These calculated values have been blurred a little, so none is exact.

Entry for a complex of a vacant As site and a C dopant on an As site (Va_As–C_As) in cubic BAs (remark: C_As–v_As(0) can rearrange into a lower defect; v_As(+1) can rearrange into a lower defect): approximate HSE06 hybrid DFT association energy (Fermi energy at the valence band edge, positive = bound) = about 0.61 eV.
[approximate PBE0] The association energy (Ge_Ga (q = +1) + S_O (q = 0) → (Ge_Ga-S_O) (q = +1), positive = bound) for Ge on Ga's site next to S on O's site in beta-Ga2O3 (C2/m) is about -0.2 eV.
Modelling a complex of a N dopant on an O site and a Lu dopant on a Hf site (N_O–Lu_Hf) in monoclinic HfO2 (remark: the host may rearrange around Lu_Hf–N_O(+5); Lu_Hf–N_O(+5) may not be converged; N_O(+5) may not be converged) with approximate PBE0, one finds that the association energy (Lu_Hf (q = 0) + N_O (q = +5) → (Lu_Hf-N_O) (q = +5), positive = bound) is about 1.04 eV.
The approximate HSE06 hybrid DFT result for the association energy (Fermi energy at the valence band edge, positive = bound) of a complex of a S dopant on a N site and a P dopant on a N site (S_N–P_N) in wurtzite GaN (P6_3mc, No. 186) is -0.19 eV.
The predicted association energy (O_C (q = +1) + Va_C (q = 0) → (O_C-Va_C) (q = +1), positive = bound) for a complex of a vacant C site and an O dopant on a C site (Va_C–O_C) in 3C-SiC (F-43m, No. 216), using approximate HSE06 hybrid DFT, is about 1.60 eV.
For the association energy (Fermi energy at the valence band edge, positive = bound) of a complex of a substitutional Ga atom and a substitutional C atom (Ga_Ge–C_Ge) in diamond-cubic Ge (Fd-3m, No. 227), approximate HSE06 hybrid DFT yields about 0.4 eV.
As for a complex of a vacant Ga site and a C dopant on a Ga site (Va_Ga–C_Ga) in wurtzite GaN (P6_3mc, No. 186), the association energy (C_Ga (q = +1) + Va_Ga (q = 0) → (C_Ga-Va_Ga) (q = +1), positive = bound) with approximate r2SCAN meta-GGA comes out at about 1.3 eV.
For a complex of a Si dopant on a Hf site and a Ca dopant on a Hf site (Si_Hf–Ca_Hf) in monoclinic HfO2 (remark: some electrons of Ca_Hf–Si_Hf(-4) may be the host's own; Ca_Hf–Si_Hf(-4) may not be converged; some electrons of Si_Hf(-2) may be the host's own), the approximate PBE0 association energy (Ca_Hf (q = -2) + Si_Hf (q = -2) → (Ca_Hf-Si_Hf) (q = -4), positive = bound) is -0.11 eV.
Q: What is the approximate HSE06 hybrid DFT association energy (F_C (q = +2) + N_i (q = 0) → (F_C-N_i) (q = +2), positive = bound) for F on C's site next to interstitial N in 4H-SiC (P63mc) (remark: F_C–N_i(+2) can rearrange into a lower defect; F_C–N_i can rearrange into a lower defect; N_i can rearrange into a lower defect)? A: 3.21 eV.
The approximate HSE06 hybrid DFT value of the association energy (Fermi energy at the conduction band edge, positive = bound) for a complex of a Zn dopant on a Ga site and a S dopant on a N site (Zn_Ga–S_N) in wurtzite GaN is about 0.8 eV.
The approximate HSE06 hybrid DFT association energy (Fermi energy at mid-gap, positive = bound) for a complex of a Sc dopant on a Ga site and a Sc dopant on a Ga site (Sc_Ga–Sc_Ga) in wurtzite GaN (P6_3mc, No. 186) is about 0.10 eV.
Modelling a complex of a substitutional Sn atom and a substitutional Mg atom (Sn_C–Mg_C) in cubic diamond (C) with approximate r2SCAN meta-GGA, one finds that the association energy (Mg_C (q = -1) + Sn_C (q = 0) → (Mg_C-Sn_C) (q = -1), positive = bound) is 2.7 eV.
